Values estimated by a neural network for known or invented materials

When Zr3Pd4Bi4 in P-43m is calculated with ML-DFT-r2SCAN, the largest phonon band gap is 10 cm^-1.